Within ML-DFT (r2SCAN), SrCuN (C2/c) (remark: without LO-TO splitting) is found to have an ω_max(Γ) of 627 1/cm.

Within ML-r2SCAN+U, Ba4Ca2Pu3Mn3O18 (R-3m) (remark: without LO-TO splitting) is found to have an ω_max(Γ) of 730 1/cm.

Within ML-DFT (r2SCAN), Cs3Al2F9 (P63/mmc) (remark: without LO-TO splitting) is found to have an ω_max(Γ) of 693 1/cm.

Within ML-r2SCANh, Li2CuVSe2S2 (Pmm2) (remark: without LO-TO splitting) is found to have an ω_max(Γ) of 483 1/cm.